Estimates for ideal, clean interfaces

Compound; Method; Remark; Work of separation [J/m²]
film of P4/mmm PdHg(110) on Pmmn Cu3Sn(001); ML-r²SCAN+rVV10; -; 1.85
film of Pnma Ni2Si(001) on Pm-3m SrZrO3(110); ML-r²SCAN+rVV10; this method failed a lab check: work of separation; 1.64
P4/mmm K2PdCl4(201) on R-3m Ge4As2Te7(0001); ML-r²SCAN+rVV10; -; 0.19
film of P63/mmc Ti2GaC(0001) on I4/mmm WSi2(110); ML-r²SCAN+rVV10; -; 5
film of Pm-3m FeCo(110) on Fm-3m PtSn2(110); ML-r²SCAN+rVV10; -; 2.89
film of Im-3m Mo(100) on I4/mmm Sr4P2O(101); ML-r²SCAN+rVV10; this method failed a lab check: work of separation; 1.74
film of Cmce Ga(001) on C2221 Y3TaO7(110); ML-r²SCAN+rVV10; this method failed a lab check: work of separation; 0.97
Ag(001) on a B2O3(01−11) substrate; ML-r²SCAN+rVV10; this method failed a lab check: a work of adhesion's change between two substrates; 0.36
Pmc21 ScAlN2(010) [wurtzite (10-10)] on Pm-3m Ca3BiN(100); ML-r²SCAN+rVV10; -; 1.85
film of Cmcm CaAg(001) on Fm-3m Pt(111); ML-r²SCAN+rVV10; -; 3.3
film of P63/mmc ScTe(10-13) on Fm-3m Li2S(111); ML-r²SCAN+rVV10; this method failed a lab check: work of separation; 0.65
film of Cmcm TaB(010) on I4/m Ti4O5(101); ML-r²SCAN+rVV10; -; 4.43